Learned estimates of DFT results for possibly hypothetical materials (not simulated directly).

Nd3TmSe4Br4O12 (Pnma) / ML-r²SCAN / zero-point energy: 53.9 meV atom⁻¹
Ni3Ti (No. 59) / ML-r²SCAN / zero-point energy: 38.8 meV atom⁻¹
Sn2H3CNbO3Cl2 (No. 2) / ML-r2SCAN+rVV10 / zero-point energy: 115 meV atom⁻¹
Al2SrSiN4 (No. 31) / ML-r²SCAN / zero-point energy: 90 meV atom⁻¹